Estimates, from a fitted model

For each compound: ML-estimated forbidden gap [eV]; ML-estimated total thermal conductivity [W/(m K)]
Ba2LaGaO5, 4.89 1.72
Mo0.93Co0.07S2, 1.71 44.5
Na2Pt(BrO3)6, 2.84 1.42
Rb2MnSe1.8Te0.2, 2.58 0.92
indium gallium arsenide (In0.02Ga0.98As), 1.38 21.7
dysprosium aluminum sulfide (Dy3AlS6), 2.92 1.58
SrPbSO, 2.22 1.37
neodymium silver sulfide (NdAgS2) (R-3m, rhombohedral), 2.25 1.03